Machine-learning estimates, not calculations

Task: estimate the ML-HSE06 result for a complex of a N atom occupying an O lattice site and interstitial Na (N_O–Naᵢ) in baddeleyite-type hafnium(IV) oxide (remark: shallow levels aren't counted).
Answer: (0/−2) transition level below the conduction band 0.01 eV

Q: What does estimated HSE06 give for a complex of a Mg atom occupying an Al lattice site and interstitial F (Mg_Al–Fᵢ) in θ-aluminum(III) oxide in C2/m (remark: shallow levels aren't counted)?
A: The (0/−1) acceptor level above the valence band is 1.2 eV.

Q: What does ML-HSE06 give for a complex of an Ag atom occupying a C lattice site and a vacant Si site (Ag_C–Va_Si) in 4H-carborundum?
A: The complex binding energy for (Ag_C-Va_Si)⁺¹ formed from Ag_C⁺¹ + Va_Si⁰ (energy cost of separating the pair) is 5.44 eV.